Estimated by a model fitted to DFT

## Pmmn Cu3Al(100) on Pm-3m VRh3(111)
ML-estimated r2SCAN+rVV10 results
interface separation energy: 4.5 J m⁻²

## monoclinic As2Te3(001) covered by cubic PbF2(111)
ML-estimated r2SCAN+rVV10 results
interface separation energy: 0.3 J m⁻²

## face-centered cubic Au(110) covered by tetragonal CuAu(110)
ML-estimated r2SCAN+rVV10 results
interface separation energy: 2.6 J m⁻²

## cubic SrTl(110) covered by cubic HfN(100)
ML-estimated r2SCAN+rVV10 results
interface separation energy: 1.3 J m⁻²

## rhombohedral AgScO2(01-12) covered by tetragonal Nb4O5(100)
ML-estimated r2SCAN+rVV10 results
remark: this method failed a lab check: work of separation
interface separation energy: 1.8 J m⁻²

## Pb(111) bonded to NbSi2(0001) (C40 type)
ML-estimated r2SCAN+rVV10 results
remark: this method has passed no lab check, and failed one on pairs that react
work of interfacial separation per unit area: 1.6 J m⁻²

## V(110) bonded to TaN-terminated TaN(10−11) (tungsten carbide structure)
ML-estimated r2SCAN+rVV10 results
remark: this method has passed no lab check, and failed one on pairs that react
work of interfacial separation per unit area: 5 J m⁻²

## B1 NaH(100) covered by tetragonal NdOBr(001)
ML-estimated r2SCAN+rVV10 results
interface separation energy: 0.2 J m⁻²

## rhombohedral LaAlO3(11-20) covered by monoclinic ScTaO4(110)
ML-estimated r2SCAN+rVV10 results
interface separation energy: 2.2 J m⁻²

## Li(110) on SnO2(110) (rutile structure)
ML-estimated r2SCAN+rVV10 results
remark: this method failed a lab check: a work of adhesion's change between two substrates
work of interfacial separation per unit area: 2.7 J m⁻²

## cubic Si(111) covered by hexagonal LaZn5(10-10)
ML-estimated r2SCAN+rVV10 results
remark: this method failed a lab check: work of separation
interface separation energy: 2.7 J m⁻²

## Fm-3m NiSi2(110) on Ama2 Sr2SnS4(100)
ML-estimated r2SCAN+rVV10 results
remark: this method failed a lab check: work of separation
interface separation energy: 0.5 J m⁻²

## Sr(001) on TiSi-ended Ti5Si3(0001) (Mn5Si3 structure)
ML-estimated r2SCAN+rVV10 results
remark: this method has passed no lab check, and failed one on pairs that react
work of interfacial separation per unit area: 1.7 J m⁻²

## hexagonal Mo2GaC(0001) covered by cubic Co2MnGa(110)
ML-estimated r2SCAN+rVV10 results
interface separation energy: 5 J m⁻²

## Pm-3m YPt3(100) on C2/c V2Se9(110)
ML-estimated r2SCAN+rVV10 results
remark: this method failed a lab check: work of separation
interface separation energy: 2 J m⁻²

## Os(0001) bonded to TiC(110) (rock salt type)
ML-estimated r2SCAN+rVV10 results
remark: this method has passed no lab check, and failed one on pairs that react
work of interfacial separation per unit area: 5.4 J m⁻²

## cubic LaZn(111) covered by tetragonal NbRu(101)
ML-estimated r2SCAN+rVV10 results
interface separation energy: 2.9 J m⁻²

## tetragonal Sr2ZnN2(110) covered by hexagonal Mg(0001)
ML-estimated r2SCAN+rVV10 results
remark: this method failed a lab check: work of separation
interface separation energy: 1 J m⁻²

## tetragonal BaHI(001) covered by hexagonal Hf(10-10)
ML-estimated r2SCAN+rVV10 results
remark: this method failed a lab check: work of separation
interface separation energy: 0.6 J m⁻²

## P42/nmc ZrO2(001) on P4/nmm AgLaOS(001)
ML-estimated r2SCAN+rVV10 results
interface separation energy: 0.7 J m⁻²

## hexagonal Tc(10-10) covered by NaCl-type InTe(100)
ML-estimated r2SCAN+rVV10 results
interface separation energy: 2.2 J m⁻²

## tetragonal NbRu(101) covered by β-DyH2(110)
ML-estimated r2SCAN+rVV10 results
interface separation energy: 2.5 J m⁻²

## P3121 IrGe4(0001) on P63/mmc Pt2B(0001)
ML-estimated r2SCAN+rVV10 results
interface separation energy: 3 J m⁻²

## orthorhombic La2TiO5(100) covered by L12-ordered CuAu3(110)
ML-estimated r2SCAN+rVV10 results
remark: this method failed a lab check: work of separation
interface separation energy: 1.4 J m⁻²

## triclinic Mg2V2O7(010) covered by cubic Nb3Ge(100)
ML-estimated r2SCAN+rVV10 results
remark: this method failed a lab check: work of separation
interface separation energy: 1.9 J m⁻²

## cubic Cu3TaS4(110) covered by layered perovskite Ca3Ti2O7(100)
ML-estimated r2SCAN+rVV10 results
interface separation energy: 0.8 J m⁻²

## tetragonal WO3(001) covered by orthorhombic PtGe2(010)
ML-estimated r2SCAN+rVV10 results
remark: this method failed a lab check: work of separation
interface separation energy: 0.6 J m⁻²

## La(001) bonded to Sc-terminated ScB2(11−21) (aluminium diboride type)
ML-estimated r2SCAN+rVV10 results
remark: this method has passed no lab check, and failed one on pairs that react
work of interfacial separation per unit area: 1.9 J m⁻²

## rhombohedral B6P(10-11) covered by cubic FeRh(110)
ML-estimated r2SCAN+rVV10 results
remark: this method failed a lab check: work of separation
interface separation energy: 4.4 J m⁻²

## tetragonal VNi3(101) covered by hexagonal Re(10-11)
ML-estimated r2SCAN+rVV10 results
interface separation energy: 5.7 J m⁻²

## P63/mmc WB2(0001) on Fddd RuGa2(111)
ML-estimated r2SCAN+rVV10 results
remark: this method failed a lab check: work of separation
interface separation energy: 3.7 J m⁻²

## MgCu2-type ZrW2(111) covered by hexagonal MgB2(10-10)
ML-estimated r2SCAN+rVV10 results
interface separation energy: 5.8 J m⁻²